Estimates, from a fitted model

compound | ML-estimated band gap [electronvolts]
ScS4Sb: 1.74
ScNbSn6P4O20: 2.86
TlFe2BiO6 [Pnma]: 1.65
In0.39Ga0.61N: 2.06
PrSiSbS2O3: 2.93
Sr2SnGeP4: 1.55
K2Mg3Ge2S8: 3.38
Sr3InB2.7Al0.3O9: 4.88
Ag2GeO3: 1.96
SrSiGa2Se6: 2.79
CuSbPbS0.48Se2.52 [Pmn21]: 0.95
InLiGeTe4: 1.08
CsPb0.9Pt0.1I3: 1.60
RuBr2.94Cl0.06: 0.90
SiPbSe3: 1.87
BrC: 3.58
Ni0.75Zn0.25F2: 6.14
InSb0.94As0.06: 0.16
Ba6Nd4B14O33: 5.25
ErTlSiS4: 2.81
BiSeBr0.2Cl0.8: 1.50
Y3CrS6: 1.40
CuIn0.89Zn0.11Se2: 1.07
Sb2Se2.85S0.15: 1.16